Calculated results with some random noise added

When a single N vacancy paired with the Si-on-Al substitution at nearest-neighbour distance in wurtzite AlN is calculated with approximate HSE06, the +1/0 ionization level above the VBM is 3.14 eV.
We ran approximate HSE06 on substitutional Cl on the O site and a single Al atom replacing Zr side by side in monoclinic ZrO2 [P21/c] and found that its E(0/-1) − E_VBM is 5.23 eV.
We ran approximate HSE06 on a single Hf vacancy next to one Li atom in an interstitial position in monoclinic HfO2 (remark: the host may rearrange around v_Hf–Li_i(+2); a lower state of v_Hf–Li_i(+2) may be missing; the host may rearrange around v_Hf–Li_i(+1)) and found that its transition level above valence band (+2/+1) is 0.09 eV.
We ran approximate HSE06 on vanadium on the Si site neighboring S on the C site in 4H-silicon carbide [P63mc] and found that its ε(2+/+) − Ev is 0.84 eV.